CuZn(110)/Pd-terminated delafossite-type PdCoO₂(0001)
functional: ML-r2SCAN+rVV10
remark: this method failed a lab check
work of interfacial separation per unit area: 4.42 J m-2

Be(0001)/anti-rutile-type Ti₂N(111)
functional: ML-r2SCAN+rVV10
remark: this method failed a lab check
work of interfacial separation per unit area: 2.86 J m-2